1. LaCr6P4 (space group P-6m2): ML-r2SCAN rms Fermi velocity 1.99 ×10⁵ m/s
2. BiMoRuO6 (space group P312), at 300 K: ML-r2SCAN median speed (heat carriers) 2.33 km/s